AlZn2Sn2As in R3m was studied in ML-DFT-r2SCAN, where its hyperbolic bandwidth equals 0.00 eV.
MgRhSi2 in Cmcm, no. 63 was studied in ML-DFT-r2SCAN, where its reflectivity at 650 nm equals 46 %.